Neural-network predictions for known or invented materials (not first-principles results).

Within ML-r²SCAN, Au₂NiBr (space group P4/mmm) is found to have a lateral contraction ratio ν of 0.364. ScNb₇Ge₇Rh₇ (space group Cm) was studied in ML-r²SCAN, where its lateral contraction ratio ν equals 0.315. Within ML-r²SCAN, Ag₃CuIn₃ (space group C2/m) is found to have a lateral contraction ratio ν of 0.369. Hf₃As₄S₂₃ (space group C2) was studied in ML-r2SCAN+rVV10, where its lateral contraction ratio ν equals 0.272. Y₂Mg₂₈Ti₂₀Ag₃Sb₃ (space group Pm-3) was studied in ML-r²SCAN, where its lateral contraction ratio ν equals 0.239. Within ML-r²SCAN, Ba₃Au₂Co₂P₄ (space group P-3m1) is found to have a lateral contraction ratio ν of 0.268. TaMnPd2 (space group I4/mmm) was studied in ML-r²SCAN, where its lateral contraction ratio ν equals 0.306. Mg₄Sc₆NiIrOs₆ (space group P-3m1) was studied in ML-r²SCAN, where its lateral contraction ratio ν equals 0.313.